Estimates, from a fitted model

For each compound: ML-estimated average atomic volume [Å^3]; ML-estimated point of fusion [K]; ML-estimated bulk modulus [GPa]
Ge2BGaH10 = 11.84, 347, 11.9
C9H10FIO = 11.19, 422, 9.0
Sr6Cu16N = 19.23, 1060, 62
Na3FeMo2As2O14 = 13.37, 1048, 61
H8PdC4SBrO = 11.54, 415, 12.5
SbH6N2O2 = 9.97, 493, 17.1
InTa2CsO7 = 15.38, 1831, 96
Nb8Na4SiP4O34 = 13.00, 1412, 80
Ba2Hg0.97Fe0.03 = 44.5, 940, 16.8
InH2S4N2Cl4O6 = 17.76, 439, 13.0
RbYO1.88Te0.12 = 18.18, 1894, 79
K2H9Ti6S4Li0.9Na0.1O2 = 12.27, 1152, 52
NiCrLiNa2F8 = 11.67, 1114, 58
ZnSrSeF = 19.78, 1386, 60
V3Mn9S2O9 = 11.93, 1806, 121
K2GeCoF7 = 14.57, 989, 51
NH5ZnTe3O2S = 16.25, 610, 20.2
LiHPt2S4O16 = 12.63, 719, 31.4
Na2Zr4Cs3F23 [P21/c] = 16.43, 844, 24.6
Gd3SbSe3 = 27.8, 1977, 57
BrGdH6O11Se2 [P212121] = 12.48, 667, 36.3
K5Ag1.96Cu0.04As3Se9 [Pnma] = 29.5, 772, 18.3
NdGaO7Si2 = 11.83, 1733, 137
Na4K5B3O9 = 14.10, 1107, 47.5